## Ba2CaAl2As4 (C2/m), Eu on Ba's site, in the growth that favours it most
ML-r2SCAN+rVV10 with HSE06 band edges results
remark: further charges may be stable
defect formation energy E^f for a mid-gap Fermi level: 0.25 eV

## Li2CN2 (I4/mmm, tetragonal), Cu_Li defect, in the growth that favours it most
ML-r2SCAN with HSE06 band edges results
remark: further charges may be stable
defect formation energy E^f for a mid-gap Fermi level: 1.86 eV